Surrogate-model predictions

compound & space group & system & functional & remark & result \\
\hline
diamond cubic silicon & #227 & pair made of a Co interstitial defect and a Cu interstitial defect & surrogate DFT-HSE06 & shallow levels aren't counted & E(0/+) - E$_{VBM}$ 0.74 eV \\
3C-SiC & F-43m & Cl on Si's site next to Pt on C's site & surrogate DFT-HSE06 & shallow levels aren't counted & acceptor ionization energy (-/0) 1.91 eV \\
m-hafnia & - & pair made of a Sc dopant on a Hf site and a N interstitial defect & ML-predicted DFT-HSE06 & shallow levels aren't counted & E(2-/0) - E$_{VBM}$ 2.9 eV \\
bixbyite indium(III) oxide & - & pair made of a Ge dopant on an In site and a S dopant on an O site & surrogate DFT-HSE06 & shallow levels aren't counted & E(5+/7+) - E$_{VBM}$ 0.41 eV \\
ZB indium phosphide & - & pair made of a Cl dopant on a P site and a P-on-In antisite & surrogate DFT-HSE06 & shallow levels aren't counted & E(+/2+) - E$_{VBM}$ 1.04 eV \\
ordered Hf$_{0.5}$Zr$_{0.5}$O$_2$ & #7 & pair made of a S dopant on an O site and a W dopant on a Zr site, ordered alloy structure & surrogate DFT-HSE06 & shallow levels aren't counted & E(4+/6+) - E$_{VBM}$ 1.23 eV \\
rutile tin dioxide & #136 & pair made of a Cd dopant on a Sn site and a Mg dopant on a Sn site & surrogate DFT-HSE06 & shallow levels aren't counted & E(4-/3-) - E$_{VBM}$ 2.61 eV \\
rutile GeO2 & P42/mnm & Cu on Ge's site next to Mg on Ge's site & surrogate DFT-HSE06 & shallow levels aren't counted & E(2-/-) - E$_{VBM}$ 1.39 eV \\
cubic Y2O3 & Ia-3 & N on O's site next to Ta on Y's site & surrogate DFT-HSE06 & shallow levels aren't counted & E(0/+) - E$_{VBM}$ 4.85 eV \\
β-gallium(III) oxide & #12 & pair made of a Se dopant on an O site and a Ti dopant on a Ga site & ML-DFT-HSE06 & shallow levels aren't counted & E(3+/5+) - E$_{VBM}$ 0.51 eV \\
2H-molybdenum disulphide & #194 & pair made of a vacancy on the S sublattice and a N interstitial defect & ML-DFT-HSE06 & shallow levels aren't counted & E(0/+) - E$_{VBM}$ 0.27 eV \\
hexagonal lanthana & - & pair made of a Mg dopant on a La site and a vacancy on the O sublattice & surrogate DFT-HSE06 & shallow levels aren't counted & E(0/+) - E$_{VBM}$ 4.07 eV \\